Surrogate-model predictions

| crystal | theory | remark | result |
|---|---|---|---|
| LaH2(111)/PdGa(100) stack | ML-estimated r²SCAN+rVV10 | - | interface separation energy 2 J m⁻² |
| ErMg(110)/LaCuO3(10-14) stack | ML-estimated r²SCAN+rVV10 | - | interface separation energy 6.49 J m⁻² |
| Ir(100)/PtAl(110) stack | ML-estimated r²SCAN+rVV10 | - | interface separation energy 4.48 J m⁻² |
| film of Zn(0001) on Sr-terminated orthorhombic perovskite-type SrHfO3(010) | ML-estimated r²SCAN+rVV10 | this method failed a lab check: a work of adhesion's change between two substrates | work of interfacial separation per unit area 0.94 J m⁻² |
| La2BiO2(103)/Ca(100) stack | ML-estimated r²SCAN+rVV10 | - | interface separation energy 1.27 J m⁻² |
| CaSnF6(01-12)/AgGaTe2(101) stack | ML-estimated r²SCAN+rVV10 | - | interface separation energy 0.29 J m⁻² |
| LiPb(01-12)/SiSe2(010) stack | ML-estimated r²SCAN+rVV10 | this method failed a lab check: work of separation | interface separation energy 0.31 J m⁻² |
| TaN(10-10) [P-6m2]/TaP(103) stack | ML-estimated r²SCAN+rVV10 | - | interface separation energy 1.04 J m⁻² |
| Mo(100)/SmSF(001) stack | ML-estimated r²SCAN+rVV10 | this method failed a lab check: work of separation | interface separation energy 2.2 J m⁻² |
| Im-3m W(111) on R-3m SrUO4(01-12) | ML-estimated r²SCAN+rVV10 | this method failed a lab check: work of separation | interface separation energy 2.44 J m⁻² |
| ZrGe2(010)/NiAs(10-11) stack | ML-estimated r²SCAN+rVV10 | - | interface separation energy 2.86 J m⁻² |
| perovskite CaSnO3(010)/SrBi2Ta2O9(100) stack | ML-estimated r²SCAN+rVV10 | - | interface separation energy 2.02 J m⁻² |
| NaErS2(0001)/orthorhombic BaTiO3(100) stack | ML-estimated r²SCAN+rVV10 | - | interface separation energy 0.85 J m⁻² |
| Sm(0001)/Pd2Si(11-21) stack | ML-estimated r²SCAN+rVV10 | - | interface separation energy 3.01 J m⁻² |
| Mo3Si(100)/β-W(110) stack | ML-estimated r²SCAN+rVV10 | - | interface separation energy 5.7 J m⁻² |
| TaN(10-10) [P-62m]/Ca(100) stack | ML-estimated r²SCAN+rVV10 | - | interface separation energy 2.73 J m⁻² |